compound  symmetry  functional  average elastic wave velocity vm [km s⁻¹]
AgBa2AlS4  P2_1/m  ML-r2SCAN+rVV10  2.59
VPd6Pt  P-6m2  ML-r²SCAN  2.36
Mg2Ge5N8  Cc  ML-r²SCAN  4.75
ZnSn2Cl6  P1  ML-r²SCAN  1.49
ZnAu3  P1  ML-r²SCAN  1.45
NiSc4O7  Pmn2_1  ML-r²SCAN  4.63
Ca3VFeGeP2O14  P2_1/c  ML-r2SCAN+U  4.02
La3Pd2Ga2Si4  Immm  ML-r²SCAN  3.18